At the ML-HSE06 + SOC level, InAs1−xSbx (x = 0.5)/AlAs1−xSbx (x = 0.625), coherently strained to (110)-oriented GaSb (remark: this method failed a lab check) shows a ΔEc (second layer relative to the first layer) of 0.88 eV.
At the ML-HSE06 + SOC level, GaSb/InAs0.25P0.4375Sb0.3125, coherently strained to (001)-oriented AlAs0.1875Sb0.8125 (remark: this method failed a lab check) shows a ΔEc (second layer relative to the first layer) of -0.64 eV.
According to ML-HSE06 + SOC, GaSb/Hg0.5Zn0.5Se on In0.5Al0.5As(001) (remark: this method failed a lab check) has a ΔEc (second layer relative to the first layer) of -1.07 eV.
At the ML-HSE06 + SOC level, AlAs/Al0.0625Ga0.9375As0.75P0.25, coherently strained to (001)-oriented GaAs (remark: this method failed a lab check) shows a ΔEc (second layer relative to the first layer) of 0.08 eV.
At the ML-HSE06 + SOC level, AlAs0.1875P0.1875Sb0.625/In0.875Ga0.125As on GaAs(001) (remark: this method failed a lab check) shows a ΔEc (second layer relative to the first layer) of -0.58 eV.
At the ML-HSE06 + SOC level, AlxGa1−xAs (x = 0.125)/InxAl1−xAs (x = 0.25), coherently strained to (001)-oriented GaAs (remark: this method failed a lab check) shows a ΔEc (second layer relative to the first layer) of 0.09 eV.
According to ML-HSE06 + SOC, InxGa1−xP (x = 0.1875)/AlAs1−xSbx (x = 0.125), coherently strained to (001)-oriented GaAs (remark: this method failed a lab check) has a ΔEc (second layer relative to the first layer) of -0.14 eV.
According to ML-HSE06 + SOC, CdS0.375Se0.5625Te0.0625/HgxCd1−xS (x = 0.125), coherently strained to (110)-oriented InAs0.9375Sb0.0625 (remark: this method failed a lab check) has a ΔEc (second layer relative to the first layer) of -0.18 eV.
At the ML-HSE06 + SOC level, Ge1−xSnx (x = 0.0625)/ZnS1−xSex (x = 0.75), coherently strained to (110)-oriented GaAs (remark: this method failed a lab check) shows a ΔEc (second layer relative to the first layer) of 0.11 eV.
According to ML-HSE06 + SOC, MgS1−xTex (x = 0.0625)/GaAs, coherently strained to (001)-oriented GaAs (remark: this method failed a lab check) has a ΔEc (second layer relative to the first layer) of -0.51 eV.
At the ML-HSE06 + SOC level, InP/In0.25Al0.75Sb on InP(001) (remark: this method failed a lab check) shows a ΔEc (second layer relative to the first layer) of 0.54 eV.
According to ML-HSE06 + SOC, Ge/AlAs0.3125P0.625Sb0.0625, coherently strained to (110)-oriented GaAs (remark: this method failed a lab check) has a ΔEc (second layer relative to the first layer) of -0.18 eV.
According to ML-HSE06 + SOC, In0.6875Ga0.3125As0.625Sb0.375/Hg0.4375Cd0.5625S0.6875Te0.3125, coherently strained to (110)-oriented InAs (remark: this method failed a lab check) has a ΔEc (second layer relative to the first layer) of -0.19 eV.
According to ML-HSE06 + SOC, GaAs1−xSbx (x = 0.6875)/GaAs1−xSbx (x = 0.5625), coherently strained to (001)-oriented InP (remark: this method failed a lab check) has a ΔEc (second layer relative to the first layer) of -0.07 eV.
According to ML-HSE06 + SOC, Si1−xGex (x = 0.8125)/AlAs, coherently strained to (001)-oriented GaAs (remark: this method failed a lab check) has a ΔEc (second layer relative to the first layer) of -0.05 eV.
At the ML-HSE06 + SOC level, In0.9375Al0.0625As0.75Sb0.25/Cd0.8125Mg0.1875S0.4375Se0.5625, coherently strained to (001)-oriented GaSb (remark: this method failed a lab check) shows a ΔEc (second layer relative to the first layer) of 0.35 eV.